Estimated by a model fitted to DFT

ML-r2SCAN predicts that Ta(i) carrying total charge +3 in ZrO2 (monoclinic) has a migration barrier of 2.43 eV.
estimated HSE06 predicts that a single C atom replacing O in the first coordination shell of substitutional Al on the Zn site in wurtzite ZnO (remark: shallow levels aren't counted) has a thermodynamic +5/+3 level above the valence band of 0.1 eV.
ML-predicted r2SCAN gives C(i) carrying total charge +2 in SiO2 (α-quartz) a migration energy of 1.52 eV.
estimated r2SCAN gives Fe_i in charge state +4 in HfSiO4 (zircon-type) a migration barrier of 0.9 eV.